# ML estimates for possibly hypothetical materials

With ML-r2SCAN, we obtain for the (10-16) surface of Nb5Ge3P (space group P63/mcm) a work function φ of 4.19 eV.